rubidium hydroxide (Pnna, orthorhombic) / ML-HSE06 / E_f -1.28 eV per atom
AlGeAs (I212121), (011) surface / ML-r²SCAN+rVV10 / surface energy γ 1.02 J m-2
MgNbO6TlZn (P-1, triclinic) / ML-HSEsol / predicted E_g 3.35 eV
RbHoS2(10-14) [R-3m]/BaTe(100) [Fm-3m] / ML-r²SCAN+rVV10 with HSE06 band edges (remark: 4f levels left out) / valence-band offset (RbHoS2 minus BaTe) -0.83 eV